# A fitted model's guesses

formula & space group & case & theory & remark & result \\
\hline
amorphous Zr51Si16S33 & - & - & ML-r²SCAN+rVV10 & a learned potential made the glass & density 5.35 g/cm³ \\
Ga(010) on Al2SiO5(101) (andalusite structure) & - & - & ML-r²SCAN+rVV10 & this method failed a lab check & work of separation 0.65 J/m² \\
Ca2MgAg5 & I4/mmm & - & ML-r2SCAN & - & plasma frequency 5.74 eV \\
Ag2NiSiSeS3 & Cm & - & ML-r2SCAN & - & mean lattice thermal conductivity with one isotope of each element at 300 K by the Boltzmann equation in r2SCAN 0.75 W/(m K) \\
Ba6Ti13As6C2O8 & I4/mmm, #139 & neutral Ba vacancy defect, Ba-rich & ML-r2SCAN & - & formation energy 2.58 eV \\
LuB2/Si(111) interface & - & - & ML-r2SCAN & - & interface energy 1.13 J/m² \\
C12H12Cl2N2O3 & P-1, #2 & - & ML-r²SCAN+rVV10 & - & estimated band gap 2.83 eV \\
C10H16N6O6 & P21/c, #14 & - & ML-r²SCAN+rVV10 & - & hole mass 10.5 m_e \\
amorphous Fe71B17Si12 & - & - & ML-r2SCAN & a learned potential made the glass; the modulus is about 15% above a fully relaxed glass's & Young's modulus 175 GPa \\
HfZrGe & P4/mbm, #127 & neutral Ge vacancy defect, Ge-rich & ML-r2SCAN & - & formation energy 4.01 eV \\
Hf2Ga3/Ge(100) interface & - & - & ML-r²SCAN with HSE06 band edges & this method failed a lab check & electron barrier 0.48 eV \\
MoCu4P2 (100) surface & P21/c, #14 & - & ML-r2SCAN & - & work function 4.76 eV \\
amorphous Bi60Nb40 oxide & - & - & ML-r²SCAN+rVV10 & a learned potential made the glass & Young's modulus 55 GPa \\
K4YAs3IrO13 & C2221, #20 & - & ML-HSE06 & - & electronic permittivity 2.96 \\
PtSnSe & P213, #198 & Se on the Sn site & ML-HSE06 & further charges may be stable & transition level above valence band (+1/0) 0.38 eV \\
YZrMo2Ir2 & Cmc21 & (010) surface & ML-r2SCAN & - & work function 3.39 eV \\